Estimates for ideal, clean interfaces

With estimated r2SCAN+rVV10, we obtain for rhombohedral Ba3Nb2O8 (01-12) grown on orthorhombic LaScO3 (001) a work of separation of 1.34 J/m².

Calculations on tetragonal CuGaSe2 (101) grown on zircon-type NbBO4 (100) with estimated r2SCAN+rVV10 yield a work of separation of 0.37 J/m².

With estimated r2SCAN+rVV10, we obtain for cubic LiBr (100) grown on orthorhombic FeP2 (101) a work of separation of 0.41 J/m².

With estimated r2SCAN+rVV10, we obtain for hexagonal PtSb (10-10) grown on hexagonal Nb2GaC (0001) a work of separation of 3.32 J/m².

Calculations on β-WP2 (010) grown on cubic Si (100) with estimated r2SCAN+rVV10 (remark: this method failed a lab check: work of separation) yield a work of separation of 1.49 J/m².

Calculations on cubic Co2MnSi (110) grown on cubic Ca3BiN (110) with estimated r2SCAN+rVV10 (remark: this method failed a lab check: work of separation) yield a work of separation of 1.24 J/m².

Calculations on cubic ScSb (100) grown on marcasite-type OsSb2 (110) with estimated r2SCAN+rVV10 (remark: this method failed a lab check: work of separation) yield a work of separation of 0.84 J/m².

With estimated r2SCAN+rVV10, we obtain for rhombohedral RbHoO2 (0001) grown on M'-GdTaO4 (010) a work of separation of 0.25 J/m².

Calculations on AuCu3-type TmIn3 (110) grown on tetragonal HfO2 (001) with estimated r2SCAN+rVV10 (remark: this method failed a lab check: work of separation) yield a work of separation of 1.22 J/m².

With estimated r2SCAN+rVV10, we obtain for cubic LaPd3 (100) grown on tetragonal NbTe4 (100) a work of separation of 2 J/m².

Calculations on Be (0001) on top of ZrSi2 (001) (C49 type) with estimated r2SCAN+rVV10 (remark: this method has passed no lab check, and failed one on pairs that react) yield a work of separation of 2.29 J/m².

Calculations on Pca21 CoAsS(010) on Amm2 KNbO3(100) with estimated r2SCAN+rVV10 yield a work of separation of 0.41 J/m².

With estimated r2SCAN+rVV10, we obtain for rhombohedral Bi (01-15) grown on rhombohedral KTbS2 (10-14) (remark: this method failed a lab check: work of separation) a work of separation of 0.33 J/m².

Calculations on P63/mmc V2AlC(10-10) on F-43m AgI(110) with estimated r2SCAN+rVV10 (remark: this method failed a lab check: work of separation) yield a work of separation of 0.65 J/m².

Calculations on orthorhombic Mo2C (010) grown on β-TeO3 (01-12) with estimated r2SCAN+rVV10 (remark: this method failed a lab check: work of separation) yield a work of separation of 4.9 J/m².

Calculations on Pnma NiSi(001) on P4/mmm K2PtCl4(001) with estimated r2SCAN+rVV10 (remark: this method failed a lab check: work of separation) yield a work of separation of 0.46 J/m².

With estimated r2SCAN+rVV10, we obtain for P63/mmc Zr(10-11) on F-43m GaAs(110) (remark: this method failed a lab check: work of separation) a work of separation of 2.64 J/m².

Calculations on tetragonal HfH2 (112) grown on rhombohedral KLaTe2 (0001) with estimated r2SCAN+rVV10 (remark: this method failed a lab check: work of separation) yield a work of separation of 0.49 J/m².

Calculations on antifluorite Rh2P (100) grown on TiSi2 (010) [Cmcm] with estimated r2SCAN+rVV10 yield a work of separation of 5.29 J/m².

With estimated r2SCAN+rVV10, we obtain for P6/mmm MgB2(10-11) on Pm-3m PrCd(100) a work of separation of 2.34 J/m².

With estimated r2SCAN+rVV10, we obtain for orthorhombic InI (001) grown on rhombohedral KLaO2 (0001) a work of separation of 0.28 J/m².

With estimated r2SCAN+rVV10, we obtain for F-43m InP(110) on Ama2 Sr2SnS4(100) a work of separation of 0.56 J/m².

Calculations on hexagonal WSe2 (0001) grown on rhombohedral CdCl2 (0001) with estimated r2SCAN+rVV10 yield a work of separation of 0.23 J/m².

Calculations on TiAl (101) on top of B2O3 (01−11) (trigonal boria type) with estimated r2SCAN+rVV10 (remark: this method failed a lab check: a work of adhesion's change between two substrates) yield a work of separation of 0.62 J/m².

With estimated r2SCAN+rVV10, we obtain for cubic GaAs (110) grown on hexagonal LaSeF (10-10) a work of separation of 0.39 J/m².

Calculations on α-Ta (110) grown on tetragonal SrNb4O6 (001) with estimated r2SCAN+rVV10 yield a work of separation of 2.17 J/m².

With estimated r2SCAN+rVV10, we obtain for hexagonal Cd (10-10) grown on hcp Tl (10-10) a work of separation of 0.96 J/m².

With estimated r2SCAN+rVV10, we obtain for Pnma PtSi(100) on Imma MgB7(001) (remark: this method failed a lab check: work of separation) a work of separation of 3.46 J/m².

Calculations on hexagonal WC (11-20) grown on tetragonal AlInAs2 (112) [zincblende (110)] with estimated r2SCAN+rVV10 (remark: this method failed a lab check: work of separation) yield a work of separation of 2.06 J/m².

With estimated r2SCAN+rVV10, we obtain for tetragonal Hf2Ge (101) grown on cubic RuAl (100) a work of separation of 5.24 J/m².

With estimated r2SCAN+rVV10, we obtain for Be(0001) on ZrO2(−111) (baddeleyite structure) (remark: this method failed a lab check: a work of adhesion's change between two substrates) a work of separation of 1.21 J/m².

Calculations on Zr (0001) on top of TaB (101) (CrB type) with estimated r2SCAN+rVV10 (remark: this method has passed no lab check, and failed one on pairs that react) yield a work of separation of 4.26 J/m².